Machine-learning estimates, not calculations

Calculations on a single Cl interstitial paired with interstitial O at nearest-neighbour distance in diamond-cubic Ge [Fd-3m] with ML-HSE06 yield an association energy for Cl_i(+1) + O_i(0) → Cl_i–O_i(+1) of 0.62 eV.

Calculations on vacancy-mediated Ta_Ti (V_Ti partner) in rock-salt TiC with ML-r2SCAN yield a rate-limiting migration barrier of 5.67 eV.